Please note that all values here are machine-learned estimates of the indicated method's results, not actual calculations or measurements. Some random noise has been added.

Next is Zr(0001) on Ti-ended TiB2(0001) (aluminium diboride structure) with an amount of N equivalent to 1.08 ML between them (remark: this method has passed no lab check, and failed one on pairs that react), where ML-predicted r2SCAN+rVV10 puts the relaxed work of separation (impurity left on the energetically preferred surface) at 4.5 J/m².
Density functional theory with ML-predicted r2SCAN+rVV10 puts the work of separation for Rh(111) on KTaO3(110) (cubic perovskite structure) with 3/4 ML of O trapped beneath the film (remark: this method failed a lab check: a work of adhesion's change between two substrates) at 0.3 J/m2.
Estimated best-site segregation energy for Be occupying one Si site at the interface of Pb on Si(111) (remark: an idealized interface) (ML-predicted r2SCAN): -1.1 eV.
The ML-predicted r2SCAN+rVV10 result for the relaxed work of adhesion of K(110) in contact with Ta2C(01-11) (anti-CdI2 structure) across an interface containing 1.3e15 H atoms per square centimetre (remark: this method has passed no lab check, and failed one on pairs that react) is about 1.53 J/m2.
